Estimates, from a fitted model

# ML-estimated direct gap [eV]; ML-estimated Vickers hardness [GPa]; ML-estimated atomic volume [Å³]; ML-estimated formation enthalpy [eV atom⁻¹]
Sr₃Ir₂S₆ | 1.54 3.74 21.9 -1.41
CsCd₄Ga₅Se₁₂ | 2.34 2.24 27.0 -0.80
HfHg₃S₂Cl₆ | 3.70 0.64 26.4 -1.13
RbBaAsTe4 | 1.00 1.01 38.6 -0.86
Bi₀.₁C₃N₀.₉ | 2.35 8.7 13.48 0.34
MgBiW2N8 | 2.63 6.7 14.78 -0.01
AgYO₂ | 4.41 4.65 16.37 -2.53
Ti(SiP)₃ | 1.03 8.2 16.72 -0.45
As₀.₂P₀.₈ | 1.27 4.51 20.0 -0.04
MoN₂ | 1.83 23.9 9.72 -0.25
Zr0.84Tm0.16O1.925 | 5.17 13.3 11.89 -3.80
BaTiN₂ (P4/nmm) | 1.80 7.5 16.11 -1.48
Ba₀.₃₄Sr₀.₆₆TiO₃ | 3.74 7.7 12.23 -3.45
EuGaCuSe₃ | 1.89 2.25 24.0 -1.17
SrHfMnTeS₃ | 1.59 2.32 25.2 -1.63
Be4Sn3Se5S2 | 1.83 2.23 21.2 -0.68
Cs₂NaPCl₆ | 4.10 1.18 29.7 -1.66
SrNdCuSe₃ | 2.18 2.25 25.1 -1.76
Sr3Ag2Sn2B4O14 | 4.16 5.5 12.55 -2.43
PbBr4 | 2.24 0.420 36.1 -0.56
GeS₀.₆Se₀.₄ | 1.41 1.28 21.4 -0.33
OsNCl (R-3m) | 1.25 7.5 15.77 -0.13
Eu₃Ag₂Sn₂Te₈ | 1.23 1.44 32.1 -0.88
Nd₃Hf₆N₁₁ | 1.72 16.9 13.55 -1.84
Eu₂.₇Mg₀.₃Ag₂Sn₂Se₈ | 1.84 1.68 27.0 -1.10
SmAgSe₂ (I4₁md) | 1.78 1.42 24.9 -1.37
IrO₃Ge₃ (Cm) | 2.02 8.2 14.50 -1.27
Hg₄ZnIn₂S₈ | 1.78 1.37 24.0 -0.48
Zr0.33Ge0.67O2 | 5.81 14.3 10.38 -2.58
YBrO | 5.82 2.92 20.2 -3.31
Sm2CdS4 | 2.25 2.77 25.5 -1.87
Cd₀.₁₃Zn₀.₈₇O | 2.67 4.55 12.50 -1.73